According to ML-r2SCAN with HSE06's shift, glassy As7Ge26La67 (remark: a learned potential made the glass; this method failed a lab check) has a predicted Tauc band gap of 2.1 eV.

At the ML-r2SCAN with HSE06's shift level, AlSrOxNy glass (Al:Sr = 93:7, O:N = 49:51) (remark: a learned potential made the glass; this method failed a lab check) shows a predicted Tauc band gap of 4.1 eV.

According to ML-r2SCAN with HSE06's shift, Te0.87Ge0.13O2 glass (remark: a learned potential made the glass; this method failed a lab check) has a predicted Tauc band gap of 3.6 eV.

According to ML-r2SCAN with HSE06's shift, As15Sb44Se41 glass (remark: a learned potential made the glass; this method failed a lab check) has a predicted Tauc band gap of 0.8 eV.

According to ML-r2SCAN with HSE06's shift, amorphous Zr63Ba32Co5 oxynitride with 62% N (remark: a learned potential made the glass; this method failed a lab check) has a predicted Tauc band gap of 2.8 eV.

According to ML-r2SCAN with HSE06's shift, Si0.62Al0.34P0.04O1.85 glass (remark: a learned potential made the glass; this method failed a lab check) has a predicted Tauc band gap of 6.7 eV.

According to ML-r2SCAN with HSE06's shift, amorphous SiO2-WO3 (molar ratio 90:10) (remark: a learned potential made the glass; this method failed a lab check) has a predicted Tauc band gap of 5.2 eV.

According to ML-r2SCAN with HSE06's shift, Zn0.52W0.2Si0.16Sn0.12O1.68 glass (remark: a learned potential made the glass; this method failed a lab check) has a predicted Tauc band gap of 4.0 eV.

At the ML-r2SCAN with HSE06's shift level, Si0.37Zn0.29W0.2Ga0.14O1.84 glass (remark: a learned potential made the glass; this method failed a lab check) shows a predicted Tauc band gap of 4.5 eV.

At the ML-r2SCAN with HSE06's shift level, Ta0.57Bi0.24Si0.19O2.165 glass (remark: a learned potential made the glass; this method failed a lab check) shows a predicted Tauc band gap of 4.5 eV.

According to ML-r2SCAN with HSE06's shift, Al0.45Si0.39Mg0.16O1.615 glass (remark: a learned potential made the glass; this method failed a lab check) has a predicted Tauc band gap of 6.0 eV.

According to ML-r2SCAN with HSE06's shift, As44S56 glass (remark: a learned potential made the glass; this method failed a lab check) has a predicted Tauc band gap of 2.0 eV.

At the ML-r2SCAN with HSE06's shift level, AlSiHfOxNy glass (Al:Si:Hf = 42:38:20, O:N = 15:85) (remark: a learned potential made the glass; this method failed a lab check) shows a predicted Tauc band gap of 3.8 eV.

At the ML-r2SCAN with HSE06's shift level, Si0.45La0.32Hf0.17K0.06O1.75 glass (remark: a learned potential made the glass; this method failed a lab check) shows a predicted Tauc band gap of 6.1 eV.

At the ML-r2SCAN with HSE06's shift level, AlGeOxNy glass (Al:Ge = 60:40, O:N = 89:11) (remark: a learned potential made the glass; this method failed a lab check) shows a predicted Tauc band gap of 4.3 eV.

According to ML-r2SCAN with HSE06's shift, amorphous Ta38Mo28Y21Si13 oxide (remark: a learned potential made the glass; this method failed a lab check) has a predicted Tauc band gap of 4.3 eV.

According to ML-r2SCAN with HSE06's shift, Ge26Ni71S3 glass (remark: a learned potential made the glass; this method failed a lab check) has a predicted Tauc band gap of 3.0 eV.

According to ML-r2SCAN with HSE06's shift, Ti0.7Hf0.17Sr0.13O1.87 glass (remark: a learned potential made the glass; this method failed a lab check) has a predicted Tauc band gap of 4.2 eV.

At the ML-r2SCAN with HSE06's shift level, Sn0.55Ge0.29W0.16O2.16 glass (remark: a learned potential made the glass; this method failed a lab check) shows a predicted Tauc band gap of 3.4 eV.

At the ML-r2SCAN with HSE06's shift level, B0.5Y0.19Si0.18Zr0.13O1.655 glass (remark: a learned potential made the glass; this method failed a lab check) shows a predicted Tauc band gap of 6.0 eV.

According to ML-r2SCAN with HSE06's shift, amorphous Fe53Te35Y12 oxide (remark: a learned potential made the glass; this method failed a lab check) has a predicted Tauc band gap of 3.7 eV.

According to ML-r2SCAN with HSE06's shift, Y0.42Nb0.38Hf0.2O1.98 glass (remark: a learned potential made the glass; this method failed a lab check) has a predicted Tauc band gap of 4.5 eV.

At the ML-r2SCAN with HSE06's shift level, amorphous Si79Co14Zr7 oxynitride with 10% N (remark: a learned potential made the glass; this method failed a lab check) shows a predicted Tauc band gap of 5.0 eV.

At the ML-r2SCAN with HSE06's shift level, AlHfOxNy glass (Al:Hf = 83:17, O:N = 41:59) (remark: a learned potential made the glass; this method failed a lab check) shows a predicted Tauc band gap of 4.0 eV.

According to ML-r2SCAN with HSE06's shift, amorphous Ta35Zr34Al16Ti15 oxide (remark: a learned potential made the glass; this method failed a lab check) has a predicted Tauc band gap of 4.5 eV.

According to ML-r2SCAN with HSE06's shift, SiPOxNy glass (Si:P = 52:48, O:N = 63:37) (remark: a learned potential made the glass; this method failed a lab check) has a predicted Tauc band gap of 5.5 eV.

At the ML-r2SCAN with HSE06's shift level, amorphous Al89Y11 oxide (remark: a learned potential made the glass; this method failed a lab check) shows a predicted Tauc band gap of 5.8 eV.

According to ML-r2SCAN with HSE06's shift, Ga0.78Y0.16Mg0.06O1.47 glass (remark: a learned potential made the glass; this method failed a lab check) has a predicted Tauc band gap of 3.8 eV.

At the ML-r2SCAN with HSE06's shift level, Sc0.38Hf0.32Al0.3O1.66 glass (remark: a learned potential made the glass; this method failed a lab check) shows a predicted Tauc band gap of 5.6 eV.

According to ML-r2SCAN with HSE06's shift, As11Ge17S10Se62 glass (remark: a learned potential made the glass; this method failed a lab check) has a predicted Tauc band gap of 1.8 eV.

According to ML-r2SCAN with HSE06's shift, Ag6As34In19Se41 glass (remark: a learned potential made the glass; this method failed a lab check) has a predicted Tauc band gap of 0.9 eV.

At the ML-r2SCAN with HSE06's shift level, amorphous As27Ge11Te62 (remark: a learned potential made the glass; this method failed a lab check) shows a predicted Tauc band gap of 0.7 eV.